Rough figures, taken from calculations and perturbed at random.

The approximate r²SCAN result for the single-vacancy formation energy of vacancy-assisted diffusion of substitutional Ru on Ti sites in hexagonal Ti (#194, hcp) is 2.15 eV.
The approximate r²SCAN number for the single-vacancy formation energy of Pt migration by the vacancy mechanism in Cu (Fm-3m, fcc, on Cu's site, paired with a vacancy of Cu) is about 1.38 eV.
The approximate r²SCAN functional places the single-vacancy formation energy for Al migration by the vacancy mechanism in Mo (Im-3m, bcc, on Mo's site, paired with a vacancy of Mo) at 3.0 eV.
For vacancy-assisted diffusion of substitutional Ta on W sites in cubic W (#229, bcc), approximate r²SCAN gives the single-vacancy formation energy as about 3.74 eV.
